Surrogate-model predictions

Pt (110) (Fm3̄m)/Ge (111) (Fd3̄m) / ML-estimated r²SCAN+rVV10 (remark: this method failed a lab check: work of separation) / work of separation 3.27 J/m²
Ti₂C (100) (Fd3̄m)/AgIn₅Se₈ (001) (P4̄2m) / ML-estimated r²SCAN+rVV10 (remark: this method failed a lab check: work of separation) / work of separation 2.35 J/m²
P-3m1 TiS2(0001) on Pnma Mg2SiO4(100) / ML-estimated r²SCAN+rVV10 / work of separation 0.52 J/m²
LaSn₃ (100) (Pm3̄m)/TiSi (110) (Pnma) / ML-estimated r²SCAN+rVV10 / work of separation 1.85 J/m²
Fm-3m HfB12(110) on Pnma NiSi(111) / ML-estimated r²SCAN+rVV10 / work of separation 3.93 J/m²
Fm-3m LaN(100) on Fm-3m ScN(100) / ML-estimated r²SCAN+rVV10 / work of separation 0.76 J/m²
CaSb₂O₆ (101̄2) (P3̄1m)/Ba₂OTe (001) (P4/nmm) / ML-estimated r²SCAN+rVV10 / work of separation 1.13 J/m²
TiRe (100) (Pm3̄m)/Cu₃NbSe₄ (100) (P4̄3m) / ML-estimated r²SCAN+rVV10 (remark: this method failed a lab check: work of separation) / work of separation 1.97 J/m²
Ag(001) on B-ended Mo2B(001) (CuAl2 structure) / ML-estimated r²SCAN+rVV10 (remark: this method has passed no lab check, and failed one on pairs that react) / work of separation 2.46 J/m²
I4/mcm Nb5Si3(100) on P4/nmm TaMoN(001) / ML-estimated r²SCAN+rVV10 / work of separation 2.44 J/m²
CoSb₃ (110) (Im3̄)/CdTe (110) (F4̄3m) / ML-estimated r²SCAN+rVV10 / work of separation 0.85 J/m²
LaNi₂ (111) (Fd3̄m)/AlSb (111)B (F4̄3m) / ML-estimated r²SCAN+rVV10 (remark: this method failed a lab check: work of separation) / work of separation 2.73 J/m²
Ag(111) on YOF(0001) (rhombohedral oxyfluoride structure) / ML-estimated r²SCAN+rVV10 (remark: this method failed a lab check: a work of adhesion's change between two substrates) / work of separation 0.46 J/m²
SrSn (010) (Cmcm)/Ru (101̄1) (P6₃/mmc) / ML-estimated r²SCAN+rVV10 / work of separation 2.04 J/m²
I41/a SrWO4(001) on Cmc21 Rb2Se3(010) / ML-estimated r²SCAN+rVV10 / work of separation 0.45 J/m²
Nb₂GaC (0001) (P6₃/mmc)/Mo₃B₂ (100) (P4/mbm) / ML-estimated r²SCAN+rVV10 / work of separation 5.36 J/m²
Si (100) (Fd3̄m)/NaRhO₂ (101̄4) (R3̄m) / ML-estimated r²SCAN+rVV10 / work of separation 2.28 J/m²
NaCl (100) (Fm3̄m)/HfSe₂ (0001) (P3̄m1) / ML-estimated r²SCAN+rVV10 / work of separation 0.2 J/m²
KZnF₃ (110) (Pm3̄m)/Ba₃As₁₄ (010) (P2₁/c) / ML-estimated r²SCAN+rVV10 / work of separation 0.68 J/m²
CoPt (100) (P4/mmm)/Ca₄P₂O (001) (I4/mmm) / ML-estimated r²SCAN+rVV10 (remark: this method failed a lab check: work of separation) / work of separation 1.86 J/m²
Y(0001) on WSi2(110) (molybdenum disilicide structure) / ML-estimated r²SCAN+rVV10 (remark: this method has passed no lab check, and failed one on pairs that react) / work of separation 3.27 J/m²
P4132 Mo3Al2C(110) on Im-3m Fe(110) / ML-estimated r²SCAN+rVV10 / work of separation 4.02 J/m²
Hf (101̄1) (P6₃/mmc)/Ba₃V₂O₈ (011̄2) (R3̄m) / ML-estimated r²SCAN+rVV10 (remark: this method failed a lab check: work of separation) / work of separation 1.65 J/m²
K (110)–YTaO₄ (010) interface / ML-estimated r²SCAN+rVV10 (remark: this method failed a lab check: a work of adhesion's change between two substrates) / work of separation 0.64 J/m²